Surrogate-model predictions for possibly hypothetical materials.

CaTiS2 (space group Pna21) by ML-r2SCAN meta-GGA → ∂Eg/∂p -24 meV/GPa